Estimated by a model fitted to DFT

Q: What does estimated HSE give for the (Li_i–Fe_i) defect complex in monoclinic HfO2 [#14]?
A: The binding energy Eb (Fe_i^•••• + Li_i^• → (Fe_i-Li_i)^•••••, positive = bound) is -0.58 eV.